Task: estimate the ML-r2SCAN result for a-HfO2 with an AlOs metal gate, with 7 interfacial O atoms per nm² (remark: a learned potential made the glass; this method failed a lab check).
Answer: effective work function (EWF) 4.11 eV

Q: What does ML-r2SCAN give for a-HfO2 with a crystalline NbAu metal gate (remark: a learned potential made the glass; this method failed a lab check)?
A: The effective work function (EWF) is 4.06 eV.

Task: estimate the ML-r2SCAN result for a-SiO2 with a crystalline TaTiN2 metal gate (remark: a learned potential made the glass; this method failed a lab check).
Answer: effective work function (EWF) 4.79 eV

Task: estimate the ML-r2SCAN result for a-ZrO2 with a crystalline NbFeN2 metal gate (remark: a learned potential made the glass; this method failed a lab check).
Answer: effective work function (EWF) 3.81 eV

Task: estimate the ML-r2SCAN result for In3Ti on amorphous HfSiO4 (remark: a learned potential made the glass; this method failed a lab check).
Answer: effective work function (EWF) 4.22 eV

Q: What does ML-r2SCAN give for a-HfO2 with a crystalline W3ZrN4 metal gate, with 2 interfacial O atoms per nm² (remark: a learned potential made the glass; this method failed a lab check)?
A: The effective work function (EWF) is 4.94 eV.

Task: estimate the ML-r2SCAN result for a-Al2O3 with a Si3Ir metal gate (remark: a learned potential made the glass; this method failed a lab check).
Answer: effective work function (EWF) 4.05 eV

Q: What does ML-r2SCAN give for a-Al2O3 with an Al3Ir metal gate (remark: a learned potential made the glass; this method failed a lab check)?
A: The effective work function (EWF) is 3.65 eV.